Estimates, from a fitted model

# ML-estimated formation enthalpy [eV/atom]; ML-estimated shear modulus [GPa]; ML-estimated room-temperature thermal conductivity [W/(cm K)]
Sm3MnCl3O5 | -3.08 45.0 0.018
LiSc2GaBr10 | -1.68 7.7 0.0066
MgCr3O7 | -2.31 53 0.041
AgBiF4 | -2.00 20.0 0.0060
Li6HoW2S6N3 | -1.19 23.3 0.019
Ge3Os | -0.10 82 0.075
SbF5 | -2.26 14.5 0.026
Sr2Ba2P2O | -1.75 28.7 0.010
C6Ga3N15Y4 | -0.70 41.7 0.042
Cmcm V4Sb3 | -0.25 43.6 0.037
Li5Ag2 | -0.10 10.2 0.75
P3Se4 | -0.14 10.6 0.020
GdNb3O9 | -3.10 72 0.018
Sb4Pb8S3O27 | -1.53 25.6 0.012
Ni3O4 | -1.12 74 0.10
PtC | 0.29 85 0.25
monoclinic TlHO (P21/m, #11) | -0.77 7.7 0.016
Ba(HTeO3)2 | -1.57 16.3 0.011
FeSb | -0.08 57 0.056
Ga2Mn3O12Si3 | -2.65 84 0.036
HfNa2O3 | -2.91 59 0.041
monoclinic S2O5 (P21/c, #14) | -1.15 7.0 0.025
cubic Ca0.56Bi0.44F2.36 (Fm-3m, #225) | -3.26 33.3 0.012
Ga2Sb | -0.08 24.0 0.29